{"formula": "Ag1 Ba2 K1 Na2 O4", "sg": "P2₁/m, No. 11", "xc": "ML-r2SCAN+rVV10", "modulus of elasticity in shear [GPa]": 25.9}
{"formula": "B1 Bi5 O21 Si5 Ti1", "sg": "P1, No. 1", "xc": "ML-PBEsol", "modulus of elasticity in shear [GPa]": 43.5}
{"formula": "Ca9 Cd1 O29 Rb2 V6 W1", "sg": "Pm, No. 6", "xc": "ML-r2SCAN+U", "modulus of elasticity in shear [GPa]": 29.0}
{"formula": "Co8 F4 In1 O16 P3", "sg": "P1, No. 1", "xc": "ML-r2SCAN+U", "modulus of elasticity in shear [GPa]": 43.0}
{"formula": "Cu2 Mg1 Pt1 Pu4", "sg": "R-3m, No. 166", "xc": "ML-r2SCAN", "modulus of elasticity in shear [GPa]": 26.4}
{"formula": "Ga1 In1 Te5", "sg": "I-4, No. 82", "xc": "ML-r2SCAN+rVV10", "modulus of elasticity in shear [GPa]": 16.3}
{"formula": "Ba3 Cu4 O8 Y1", "sg": "P4/mmm, No. 123", "xc": "ML-r2SCAN", "modulus of elasticity in shear [GPa]": 52}
{"formula": "Mg3 O8 Ru8 Sr21", "sg": "R3m, No. 160", "xc": "ML-r2SCAN+rVV10", "modulus of elasticity in shear [GPa]": 26.0}
{"formula": "Ag1 Hf1 Sn1 Zn1", "sg": "Pmmm, No. 47", "xc": "ML-r2SCAN", "modulus of elasticity in shear [GPa]": 54}
{"formula": "Ag1 Mg1 Sn14", "sg": "P4/mmm, No. 123", "xc": "ML-r2SCAN", "modulus of elasticity in shear [GPa]": 10.7}
{"formula": "YZr2O6", "sg": "P-1", "xc": "ML-r2SCAN+U", "modulus of elasticity in shear [GPa]": 74}
{"formula": "Ca7 Ga1 Na1 O42 Pb6 Te7", "sg": "P1, No. 1", "xc": "ML-r2SCAN+rVV10", "modulus of elasticity in shear [GPa]": 51}